Estimated by a model fitted to DFT

At the surrogate r2SCAN+rVV10 level, orthorhombic P2O5(100)/tetragonal Ba2HfS4(001) shows a work of separation of 0.3 J/m².
According to surrogate r2SCAN+rVV10, rhombohedral SmSI(0001)/cubic KMgH3(110) has a work of separation of 0.2 J/m².
At the surrogate r2SCAN+rVV10 level, tetragonal Pt3Ge(101)/tetragonal LaOCl(001) (remark: this method failed a lab check: work of separation) shows a work of separation of 0.5 J/m².
At the surrogate r2SCAN+rVV10 level, Pm-3m HfRu(111) on P21/m ZrTe3(001) shows a work of separation of 2.3 J/m².